Calculated results with some random noise added

1. m-ZrO2, C-on-O substitution directly beside an extra H atom between lattice sites: approximate HSE06 (remark: C_O–H_i(+7) may not be converged; C_O–H_i(+5) may not be converged) energy of the +7/+5 transition above the valence band top 2.11 eV
2. α-Al2O3, La substituting for Al in the first coordination shell of C at a site normally held by O: approximate HSE06 (remark: C_O–La_Al(+4) may not be converged; the host may rearrange around C_O–La_Al(+2); the host may rearrange around C_O–La_Al(+4)) ε(+4/+2) above the valence band maximum 1.53 eV